Estimated by a model fitted to DFT

crystal & symmetry & system & method & migration barrier [eV] \\
\hline
4H-carborundum & - & vacancy-assisted diffusion of substitutional cobalt on silicon sites, -2 charge state & surrogate r²SCAN & 3.15 \\
tetragonal strontium titanium trioxide & - & tellurium hopping between interstitial positions, +6 charge state & ML-predicted r²SCAN & 2.8 \\
β-trisilicon tetranitride & - & chromium hopping between interstitial positions, neutral & estimated r²SCAN & 0.38 \\
diamond-cubic elemental silicon & - & germanium hopping between interstitial positions, -2 charge state & estimated r²SCAN & 0.81 \\
ordered zinc-blende Si₀.₅Ge₀.₅ & - & aluminum hopping between interstitial positions, +3 charge state & ML-estimated HSE & 1.01 \\
YF3 & Pnma & Ge migration by the interstitial mechanism, orthorhombic, charge 0 & estimated HSE & 0.67 \\
hexagonal boron nitride & - & ruthenium hopping between interstitial positions, +2 charge state & ML-estimated r²SCAN & 0.71 \\
θ-aluminum(III) oxide & - & molybdenum hopping between interstitial positions, +6 charge state & estimated r²SCAN & 2.37 \\
orthorhombic disilicon dinitride oxide & - & carbon hopping between interstitial positions, +2 charge state & ML-estimated r²SCAN & 1.46 \\
α-quartz germanium(IV) oxide & - & chromium hopping between interstitial positions, +4 charge state & surrogate r²SCAN & 0.91 \\
β-gallium sesquioxide & - & vacancy-assisted diffusion of substitutional tungsten on gallium sites, -3 charge state & ML-predicted r²SCAN & 2.62 \\
HfSiO4 & I41/amd & P migration by the vacancy mechanism, zircon-type, on O's site, paired with a vacancy of O, charge +1 & estimated HSE & 2.77 \\
zinc-blende gallium(III) antimonide & - & nickel hopping between interstitial positions, +2 charge state & ML-HSE & 0.61 \\
rhombohedral lanthanum aluminium oxide & - & vanadium hopping between interstitial positions, neutral & surrogate r²SCAN & 1.57 \\
monoclinic hafnium(IV) oxide & - & vacancy-assisted diffusion of substitutional sulfur on oxygen sites, -2 charge state & ML-r²SCAN & 3.39 \\
ordered ferroelectric Hf₀.₅Zr₀.₅O₂ & - & iron hopping between interstitial positions, neutral & ML-predicted r²SCAN & 1.52 \\
bulk 2H-tungsten(IV) selenide & - & boron hopping between interstitial positions, +3 charge state & ML-predicted HSE & 1.09 \\
zinc-blende aluminium arsenide & - & tungsten hopping between interstitial positions, +1 charge state & estimated r²SCAN & 1.64 \\
diamond-cubic germanium & - & vacancy-assisted diffusion of substitutional tungsten on germanium sites, -2 charge state & ML-predicted r²SCAN & 1.62 \\
hexagonal lanthanum sesquioxide & - & silver hopping between interstitial positions, +2 charge state & surrogate r²SCAN & 1.11 \\
zinc-blende ZnSe & - & chromium hopping between interstitial positions, +2 charge state & surrogate HSE & 0.73 \\
α-quartz silicon(IV) oxide & - & phosphorus hopping between interstitial positions, +5 charge state & ML-r²SCAN & 1.91 \\
rhombohedral lithium metatantalate & - & cadmium hopping between interstitial positions, +2 charge state & estimated r²SCAN & 1.29 \\
TiC & Fm-3m & Nb migration by the vacancy mechanism, rock-salt, on Ti's site, paired with a vacancy of Ti & ML-predicted r²SCAN & 5.44 \\
wurtzite zinc monoxide & - & vacancy-assisted diffusion of substitutional tin on zinc sites, -2 charge state & ML-predicted HSE & 1.35 \\
ZnS & F-43m & Pt migration by the interstitial mechanism, zinc-blende, charge 0 & ML-r²SCAN & 0.73 \\
anatase titanium(IV) oxide & - & indium hopping between interstitial positions, +1 charge state & ML-HSE & 0.92 \\
tetragonal tin(II) oxide & - & antimony hopping between interstitial positions, +3 charge state & ML-estimated HSE & 1.12 \\
wurtzite gallium mononitride & - & bismuth hopping between interstitial positions, +5 charge state & ML-estimated r²SCAN & 2.09 \\
bulk 2H-moly disulfide & - & antimony hopping between interstitial positions, +1 charge state & ML-r²SCAN & 0.87 \\
ordered zinc-blende In₀.₅Ga₀.₅As & - & molybdenum hopping between interstitial positions, +3 charge state & ML-predicted r²SCAN & 1.2 \\
fluorite-type calcium difluoride & - & bismuth hopping between interstitial positions, -1 charge state & ML-r²SCAN & 1.07 \\